Surrogate-model predictions

{"formula": "Au (001)/Si3N4 (0001) (β-silicon nitride type) interface", "xc": "ML-predicted r²SCAN+rVV10", "remark": "this method failed its lab check", "work of separation [J m-2]": 1.08}
{"formula": "film of As2S3 (010) [P2_1/c] on CsO (010) [Immm]", "xc": "ML-predicted r²SCAN+rVV10", "work of separation [J m-2]": 0.42}
{"formula": "film of MoO2 (10-1) [P2_1/c] on Ta2GaC (0001) [P6_3/mmc]", "xc": "ML-predicted r²SCAN+rVV10", "work of separation [J m-2]": 4.09}
{"formula": "I41/amd TiO2(101) on R-3 CaSnF6(01-12)", "xc": "ML-predicted r²SCAN+rVV10", "work of separation [J m-2]": 0.66}
{"formula": "film of LaOF (101) [P4/nmm] on Bi2Se3 (0001) [R-3m]", "xc": "ML-predicted r²SCAN+rVV10", "work of separation [J m-2]": 0.38}
{"formula": "film of HfO2 (001) [P4_2/nmc] on AlF3 (01-12) [R-3c]", "xc": "ML-predicted r²SCAN+rVV10", "work of separation [J m-2]": 1.57}
{"formula": "film of HfO2 (111) [Fm-3m] on Rb2Te (110) [Fm-3m]", "xc": "ML-predicted r²SCAN+rVV10", "work of separation [J m-2]": 0.53}
{"formula": "film of ScAl3 (111) [Pm-3m] on TiSi2 (001) [Fddd]", "xc": "ML-predicted r²SCAN+rVV10", "work of separation [J m-2]": 2.94}
{"formula": "film of MnIr (101) [P4/mmm] on V3S (101) [I-42m]", "xc": "ML-predicted r²SCAN+rVV10", "work of separation [J m-2]": 3.74}
{"formula": "film of Pd4S (110) [P-42_1c] on Ti5Te4 (110) [I4/m]", "xc": "ML-predicted r²SCAN+rVV10", "work of separation [J m-2]": 2.21}
{"formula": "film of NaF (100) [Fm-3m] on SrSe (100) [Fm-3m]", "xc": "ML-predicted r²SCAN+rVV10", "work of separation [J m-2]": 0.52}
{"formula": "Fm-3m Co2MnGe(110) on Fd-3m ZnAl2O4(110)", "xc": "ML-predicted r²SCAN+rVV10", "remark": "this method failed a lab check: work of separation", "work of separation [J m-2]": 1.73}
{"formula": "film of Hf5Si3 (0001) [P6_3/mcm] on WSi2 (110) [I4/mmm]", "xc": "ML-predicted r²SCAN+rVV10", "work of separation [J m-2]": 3.84}
{"formula": "Immm Ti3B4(001) on Pnma Ni3B(010)", "xc": "ML-predicted r²SCAN+rVV10", "work of separation [J m-2]": 5.05}
{"formula": "film of Al (111) [Fm-3m] on ZrNi3 (0001) [P6_3/mmc]", "xc": "ML-predicted r²SCAN+rVV10", "work of separation [J m-2]": 3.57}
{"formula": "Sr (001)/α-MoB-structured MoB (110) interface", "xc": "ML-predicted r²SCAN+rVV10", "remark": "this method has passed no lab check, and failed one on pairs that react", "work of separation [J m-2]": 1.94}
{"formula": "film of BaHBr (001) [P4/nmm] on CdF2 (111) [Fm-3m]", "xc": "ML-predicted r²SCAN+rVV10", "work of separation [J m-2]": 0.5}
{"formula": "film of WSi2 (110) [I4/mmm] on C (111) [Fd-3m]", "xc": "ML-predicted r²SCAN+rVV10", "remark": "this method failed a lab check: work of separation", "work of separation [J m-2]": 5.57}
{"formula": "film of HoAs (100) [Fm-3m] on Hf3Al3C5 (0001) [P6_3/mmc]", "xc": "ML-predicted r²SCAN+rVV10", "work of separation [J m-2]": 1.81}
{"formula": "Pm-3m KTaO3(110) on Pnma CaTiO3(100)", "xc": "ML-predicted r²SCAN+rVV10", "work of separation [J m-2]": 2.66}
{"formula": "Fm-3m KF(100) on Fm-3m Cs2PtCl6(111)", "xc": "ML-predicted r²SCAN+rVV10", "work of separation [J m-2]": 0.24}
{"formula": "Pd (111)/Ta-ended aluminium diboride-structured TaB2 (0001) interface", "xc": "ML-predicted r²SCAN+rVV10", "remark": "this method has passed no lab check, and failed one on pairs that react", "work of separation [J m-2]": 5.53}
{"formula": "film of Co (0001) [P6_3/mmc] on ZrB12 (111) [Fm-3m]", "xc": "ML-predicted r²SCAN+rVV10", "work of separation [J m-2]": 5.54}
{"formula": "I41md NbAs(001) on Im-3m Ta(110)", "xc": "ML-predicted r²SCAN+rVV10", "work of separation [J m-2]": 4.97}
{"formula": "film of Ag (111) [Fm-3m] on MgTe (11-20) [P6_3mc]", "xc": "ML-predicted r²SCAN+rVV10", "remark": "this method failed a lab check: work of separation", "work of separation [J m-2]": 0.71}
{"formula": "Mo(110) on YB6(111) (calcium hexaboride structure)", "xc": "ML-predicted r²SCAN+rVV10", "remark": "this method has passed no lab check, and failed one on pairs that react", "work of separation [J m-2]": 3.63}
{"formula": "film of PdSb2 (100) [Pa-3] on VP (10-10) [P6_3/mmc]", "xc": "ML-predicted r²SCAN+rVV10", "work of separation [J m-2]": 1.22}
{"formula": "film of V3B2 (110) [P4/mbm] on NiS (11-20) [R3m]", "xc": "ML-predicted r²SCAN+rVV10", "work of separation [J m-2]": 4.79}
{"formula": "film of Ti3AlC2 (0001) [P6_3/mmc] on W (100) [Im-3m]", "xc": "ML-predicted r²SCAN+rVV10", "work of separation [J m-2]": 4.52}
{"formula": "film of Ta4AlC3 (0001) [P6_3/mmc] on K3Bi (10-10) [P6_3/mmc]", "xc": "ML-predicted r²SCAN+rVV10", "remark": "this method failed a lab check: work of separation", "work of separation [J m-2]": 1.07}
{"formula": "film of Pd (100) [Fm-3m] on RuO2 (101) [P4_2/mnm]", "xc": "ML-predicted r²SCAN+rVV10", "work of separation [J m-2]": 2.31}
{"formula": "film of SrPd2 (100) [Fd-3m] on Co (0001) [P6_3/mmc]", "xc": "ML-predicted r²SCAN+rVV10", "work of separation [J m-2]": 2.49}